Bi2Mn2O7 (I-42d)
functional: ML-HSE06 hybrid DFT
ε<sub>inf</sub>: 8.2